These calculated values have been blurred a little, so none is exact.

For a Be substitutional on Ga neighboring an As substitutional on N (BeGa–AsN) in wurtzite gallium nitride (remark: As_N–Be_Ga can rearrange into a lower defect), we find the approximate HSE06 metastable (2+/3+) defect level below the bottom of the conduction band to be 3.01 eV.
For the migration barrier for 3D diffusion of Y migration by the vacancy mechanism in InP (F-43m, zinc-blende, on In's site, paired with a vacancy of In, charge -3), approximate r2SCAN yields about 2.1 eV.
We consider a tetragonal SrWO4(112)/tetragonal CuAlSe2(101) stack, for which the approximate r2SCAN+rVV10 separation work is 0.3 J m⁻².
For the Hg0.125Cd0.875S0.9375Se0.0625–MgS0.5625Se0.1875Te0.25 heterointerface (substrate: InP(001)), the band offset VBM(Hg0.125Cd0.875S0.9375Se0.0625) − VBM(MgS0.5625Se0.1875Te0.25) expected from approximate HSE06 with spin–orbit coupling is -0.17 eV.
Evaluating the migration barrier for 3D diffusion for vacancy-assisted diffusion of substitutional Si on Ag sites in fcc silver with approximate r2SCAN gives 0.23 eV.
The approximate r2SCAN (VASP, unrelaxed) prediction for the n-SBH change of S_Si at the a-Ti0.50Si0.50/Si contact (plane 2, site 1, 4 Si neighbours, sample 14) is about -0.3 eV.
Modelling Pt in Co at 900 K with approximate r2SCAN, one finds that the strongest segregation energy is -0.83 eV.
We report the approximate HSE06 migration barrier for 3D diffusion for O diffusing interstitially in fluorite-type calcium fluoride (q=0) as 0.58 eV.
Result for Ga for Ge in plane 3 (site 5, with 2 Ge and 2 Si as neighbours) at a contact of amorphous Ti0.50(Si,Ge)0.50 on Si0.5Ge0.5, wide sample 7, approximate r2SCAN (VASP, relaxed, cells: 2) level, segregation energy ΔE_seg vs. bulk: -0.04 eV.
For reference, the approximate r2SCAN Eb (> 0 is attractive) for Al_Zr^{-} + N_O^{5+} → (Al_Zr-N_O)^{4+} for a N substitutional on O neighboring an Al substitutional on Zr (NO–AlZr) in monoclinic HZO (Pc, an ordered alloy) (remark: the host may rearrange around Al_Zr–N_O(+4); the host may rearrange around N_O(+5); N_O(+5) may not be converged) is about 3.0 eV.
Approximate r2SCAN (Ansatz, on VASP's structure, cells: 2, spin orbit: False) | Si-site In at the junction of amorphous Ti0.33(Si,Ge)0.67 with Si0.5Ge0.5 (sample no. 4, layer 2, site no. 1, local environment: 1 Ge, 3 Si) | segregation energy ΔE_seg vs. bulk | about -1.1 eV
For the band offset VBM(Cu2WS4) − VBM(BiOCl) for BiOCl on Cu2WS4 (remark: this method failed a lab check: barrier for holes), the approximate r2SCAN+rVV10 with HSE06 band edges value is about 2.0 eV.
Property: band offset CBM(GeH) − CBM(MoSSe); system: GeH on MoSSe; approximate r2SCAN+rVV10 with HSE06 band edges value: about 0.3 eV.
